Estimated by a model fitted to DFT

estimated r2SCAN+rVV10 gives antifluorite diiridium phosphide (111) grown on trigonal platinum diselenide (0001) a work of separation (WoS) of 1.79 J m⁻².
estimated r2SCAN+rVV10 predicts that CsCl-type TbZn(100) grown on orthorhombic palladium monogermanide (011) has a work of separation (WoS) of 2.91 J m⁻².
estimated r2SCAN+rVV10 predicts that trigonal MgAl₂C₂(0001) grown on cubic potassium hexachlorostannate (100) has a work of separation (WoS) of 0.28 J m⁻².
estimated r2SCAN+rVV10 predicts that D03 triiron silicide (100) grown on hexagonal magnesium(0001) has a work of separation (WoS) of 2.33 J m⁻².
estimated r2SCAN+rVV10 gives β-Mo₂N(001) grown on rock-salt indium monotelluride (100) a work of separation (WoS) of 1.99 J m⁻².
estimated r2SCAN+rVV10 gives orthorhombic silver(III) oxide (010) grown on M-LiTa₃O₈(110) a work of separation (WoS) of 0.78 J m⁻².
estimated r2SCAN+rVV10 predicts that orthorhombic Ca₃VN₃(010) grown on rhombohedral Ba₃As₂O₈(0001) has a work of separation (WoS) of 0.79 J m⁻².
estimated r2SCAN+rVV10 gives fcc silver(111) grown on α-BiNbO₄(100) (remark: this method failed a lab check: work of separation) a work of separation (WoS) of 0.81 J m⁻².